## Zn₃WN₄ in Pmn2₁
ML-DFT-r2SCAN results
conduction-band effective mass: 1.49 m_e

## Li7ZnBO7 in Cc
ML-DFT-HSE06 results
ion-clamped dielectric constant: 2.68

## BaSnP in P4/nmm, (001) surface
ML-DFT-r2SCAN results
WF: 2.81 eV

## SmYO₃ in Pnma
ML-PBE0 results
total (electronic + ionic) dielectric constant: 31.5

## Ga₄Cu₈PdPt₂ in P2
ML-DFT-PBEsol results
intrinsic resistivity at 300 K: 11.5 micro-ohm cm

## Pb (111)/LaAlO₃ (101̄0) interface
ML-r2SCAN+rVV10 with HSE06 band edges results
ΦBn: 1.59 eV

## Er₂Te₄O₁₁ in C2/c
ML-DFT-r2SCAN results
isotopically pure average lattice thermal conductivity at 300 K (r2SCAN, BTE): 2.47 W/(m K)

## As₀.₃₈Se₀.₃₃Sb₀.₂₉ glass
ML-r2SCAN+rVV10 results
remark: a learned potential made the glass
ρ: 5.18 g/cm^3